compound	space group	case	functional	result
AgGd3(SO4)2(OH)6	R-3m	evaluated at temperature T = 300 K	ML-r2SCAN+U	isotopically pure κ_ph 1.08 W/(m·K)
double perovskite Ca2ScNbO6	-	evaluated at temperature T = 300 K	ML-r2SCAN	isotopically pure κ_ph 4.8 W/(m·K)
BeThN2	Cmcm	temperature: 300	ML-r2SCAN	directionally averaged lattice thermal conductivity κ_l at 300 K for a monoisotopic composition (Peierls–Boltzmann equation, r2SCAN) 8.1 W/(m·K)
Mn2W(P2O7)2	C2/c	evaluated at temperature T = 300 K	ML-r2SCAN+U	isotopically pure κ_ph 1.79 W/(m·K)
Ba3BiSe2O11	P21/c	evaluated at temperature T = 300 K	ML-r2SCAN	isotopically pure κ_ph 0.80 W/(m·K)
Cs8Be3Zn2In8Hg3Te24	P21/c	temperature: 300	ML-r2SCAN	directionally averaged lattice thermal conductivity κ_l at 300 K for a monoisotopic composition (Peierls–Boltzmann equation, r2SCAN) 0.251 W/(m·K)
Sr3GeTe3Se	C2/m	evaluated at temperature T = 300 K	ML-r2SCAN+rVV10	isotopically pure κ_ph 1.06 W/(m·K)
RaCa3CuP2O10	P21	evaluated at temperature T = 300 K	ML-r2SCAN	isotopically pure κ_ph 1.35 W/(m·K)